Task: estimate the ML-r2SCAN+rVV10 result for the (112) KNaMgSnSe4 surface (space group #112).
Answer: E_surf 0.48 J/m²

Q: What does ML-r2SCAN meta-GGA give for the (001) surface of Na2Zr2O5 (space group P21/c)?
A: The E_surf is 0.81 J/m².

Task: estimate the ML-r2SCAN+rVV10 result for the (001) surface of Ni2Mn2Np5N9 (space group Immm).
Answer: E_surf 1.74 J/m²

Q: What does ML-r2SCAN meta-GGA give for a (001)-oriented surface of Sm3O3(PO4) (space group #14)?
A: The E_surf is 1.02 J/m².